Estimates, from a fitted model

Columns: ML-estimated refractive index; ML-estimated highest phonon frequency [cm⁻¹]; ML-estimated volume per atom [Å³]
Mn6BrNO2F4 = 1.9, 707, 13.8
Mg2Zn7O9 = 1.9, 593, 12.0
KWO2F = 1.8, 689, 13.9
Sb2Se2O (P-1, #2) = 3.7, 508, 24
Rb3LaWO6 = 1.8, 829, 18.5
Bi0.52Sc1.48Te3 = 4.6, 222, 30
SnH2C2O5 = 1.7, 2796, 12.1
Tb0.48Gd0.52ScO3 = 2.1, 679, 12.6
K10Mn9S14 = 2.0, 341, 25
Ca2.9Sr0.1BPO3 (P6_3/mmc, #194) = 2.1, 1237, 16.4
K2C0.96Si0.04O3 (P2_1/c, #14) = 1.5, 1454, 15.8
NaH3INCl4 = 1.7, 2285, 21
BiO14Rb3Sm2Sn4 = 2.0, 726, 14.7
As2SrO6 = 1.8, 753, 12.4
Ca0.279Fe0.031Sr0.38Ba0.31F2 = 1.4, 414, 16.1